Surrogate-model predictions

- ceria (CeO$_{2}$), silver-for-cerium substitution complexed with a beryllium-for-cerium substitution: ML-hybrid DFT (HSE06) (remark: shallow levels aren't counted) double acceptor level (2-/-) above E$_{v}$ 1.39 eV
- monoclinic HfO2 [P21/c], Cu on Hf's site next to Fe on Hf's site: estimated hybrid DFT (HSE06) (remark: shallow levels aren't counted) double acceptor level (2-/-) below E$_{c}$ 4.31 eV